Estimates, from a fitted model

# ML-estimated highest zone-centre phonon frequency [THz]
ScNa3S3 = 10.4
RuSb3 = 7.27
C4H3ClN2 = 97.5
Ba2Fe0.7Ni0.3TeO6 (space group C2/m, monoclinic) = 22.5
BeZn2Ba2O5 = 25.1
TaBIr = 17.6
LuIn2IO4 = 19.9
WCdCa2O6 (space group P2_1/c, monoclinic) = 24.3
CoMnGd2S6 = 10.9
Co7GeO10 = 20.7
PdP = 12.6
Fe0.57Ni0.43 = 8.78
KAs2Sn2 = 6.65
MnS0.7Te0.3 (space group P6_3/mmc, hexagonal) = 8.87
Ba2KBrO6 (space group Fm-3m, cubic) = 21.3
In0.3Lu1.7S3 = 10.5
InClO3 (space group Pnma, orthorhombic) = 28.2
Ag3PSe3 (space group P2_12_12_1, orthorhombic) = 11.5
TaBaO3 = 17.0
La2Li0.62Cu0.38O4 = 19.6
AgBH8O7 = 102
W2SbN2 = 21.2
SmI2.7Br0.3 = 4.62
KSbGe3O9 = 28.7